Estimates, from a fitted model

For each compound: ML-estimated band gap energy [eV]; ML-estimated bulk modulus [GPa]
C2Cl2H2HgN2S2: 3.23 12.1
InP0.97As0.03: 1.33 68
CsTaWS6: 1.66 19.6
VBr0.6I1.4 (P-3m1): 2.73 20.7
Sc(FeSe)3: 0.53 59
B2Se3: 2.29 18.3
VBiMo2O8: 1.20 94
K1.97Cs0.03Cd3Te4 (Ibam): 2.27 20.3